Surrogate-model predictions for known or invented materials.

When the interface between Ru(0001) and Ta2O5(100) (B-type pentoxide structure) is calculated with ML-r2SCAN+rVV10 with HSE06 band edges, the n-type Schottky barrier is 1.2 eV.
We ran ML-r2SCAN+rVV10 with HSE06 band edges on the interface between Hf(0001) and BeAl2O4(101) (olivine structure) and found that its n-type Schottky barrier is 3.7 eV.
When the interface between Pb(111) and SiO2(100) (rutile structure) is calculated with ML-r2SCAN+rVV10 with HSE06 band edges, the n-type Schottky barrier is 1.7 eV.
We ran ML-r2SCAN+rVV10 with HSE06 band edges on the interface between Ir(111) and BAs(110) (zinc blende structure) and found that its n-type Schottky barrier is 1.5 eV.
When Cd(0001) on LiF(001) (rock salt structure) is calculated with ML-r2SCAN+rVV10 with HSE06 band edges, the n-type Schottky barrier is 5.9 eV.
When the interface between Al(111) and Sr-terminated SrHfO3(101) (orthorhombic perovskite structure) is calculated with ML-r2SCAN+rVV10 with HSE06 band edges, the n-type Schottky barrier is 1.5 eV.
When Sb(0001) on LaScO3(010) (orthorhombic perovskite structure) is calculated with ML-r2SCAN+rVV10 with HSE06 band edges, the n-type Schottky barrier is 2.9 eV.
We ran ML-r2SCAN+rVV10 with HSE06 band edges on the interface between Ni(001) and NaCl(001) (rock salt structure) and found that its n-type Schottky barrier is 2.4 eV.
We ran ML-r2SCAN+rVV10 with HSE06 band edges on TiN(001) on ZrO2(111) (baddeleyite structure) and found that its n-type Schottky barrier is 0.7 eV.
We ran ML-r2SCAN+rVV10 with HSE06 band edges on the interface between CuAu(101) and ZnWO4(010) (wolframite structure) and found that its n-type Schottky barrier is 0.9 eV.
When the interface between Bi(0001) and Sr-terminated SrHfO3(010) (orthorhombic perovskite structure) is calculated with ML-r2SCAN+rVV10 with HSE06 band edges, the n-type Schottky barrier is 3.6 eV.
When AgMg(110) on SrO(110) (rock salt structure) is calculated with ML-r2SCAN+rVV10 with HSE06 band edges, the n-type Schottky barrier is 1.3 eV.